Estimates for ideal, clean interfaces

Formula	Functional	Work of separation [J/m²]
R-3c InF3(01-12) on Fm-3m ThO2(110)	estimated r2SCAN+rVV10	0.8
HoAs(100)/YSe(100) interface	estimated r2SCAN+rVV10	1.6